Machine-learning estimates, not calculations

LuMg (110) [Pm-3m] covered by YbIn (110) [Pm-3m]
functional: estimated r2SCAN+rVV10
work of separation: 2.3 J m-2

In (101) on a TiAl-terminated Ti3AlC (001) (antiperovskite structure) substrate
functional: estimated r2SCAN+rVV10
remark: this method has passed no lab check, and failed one on pairs that react
work of separation: 2 J m-2

CuGaSe2 (101) [I-42d] covered by Ag (110) [Fm-3m]
functional: estimated r2SCAN+rVV10
remark: this method failed a lab check: work of separation
work of separation: 1.1 J m-2

BiInO3 (100) [Pna2_1] covered by Ni (110) [Fm-3m]
functional: estimated r2SCAN+rVV10
remark: this method failed a lab check: work of separation
work of separation: 1.9 J m-2